Cs2NaAuOF5 (space group I4mm)
functional: ML-r²SCAN
electron mass (along c): 9.2 m_e

Nb₂Ni₄Ge₃ (space group C2/m, monoclinic)
functional: ML-r²SCAN
resistivity times mean free path along worst axis: 29.5 ×10⁻¹⁶ Ω m²

In₂Ti₂VS₆ (space group P3̄1m, trigonal)
functional: ML-r²SCAN
mean phonon frequency: 197 cm-1

Y5FeGa4 (space group Pm)
functional: ML-r²SCAN
interband ε2 (2 eV): 14.3

HfCoCu₂ (space group P6̄m2, hexagonal)
functional: ML-r²SCAN
unscreened plasma energy of free electrons: 3.21 eV

Al2CuO4 (space group P4/ncc)
functional: ML-r2SCAN shifted to the HSE06 gap
refractive index at 589 nm (across c): 1.86

ZrNi₇B₂ (space group I4/mmm, tetragonal)
functional: ML-r²SCAN
width of hyperbolic range: 0.000 eV

CaScZnGa (space group R3̄m, rhombohedral)
functional: ML-r²SCAN
resistivity times mean free path: 25.9 ×10⁻¹⁶ Ω m²

Mg₂ZnTe₃ (space group Cc, monoclinic), temperature: 300 K
functional: ML-r2SCAN+rVV10
four phonon percent of heat carrying phonons scattering: 18.7

Sc₂ZrNiCo₂Al₃ (space group Amm2, orthorhombic)
functional: ML-r²SCAN
Young's modulus: 132 GPa

CaNi₂Sc(PO₄)₃ (space group Imma, orthorhombic)
functional: ML-r2SCAN+U
hole density of states mass: 5.3 m_e

Nb₃C (space group Pmmn, orthorhombic)
functional: ML-r²SCAN
interband ε2 (0.75 eV): 45.7

Ra₆MgBe₂As₆ (space group C2, monoclinic)
functional: ML-r2SCAN+rVV10
Poisson ratio: 0.267

BaAu₂O₂(001) surface (space group I4₁/amd, tetragonal), from the bulk band edges
functional: ML-r2SCAN+rVV10
electron affinity: 2.25 eV

TlBaSBr (space group R-3m)
functional: ML-r2SCAN with spin–orbit coupling
conduction spin splitting: 0.0 meV

Sc₄HfN₄ (space group I4/m, tetragonal)
functional: ML-r²SCAN
interband ε2 (0.75 eV): 22.0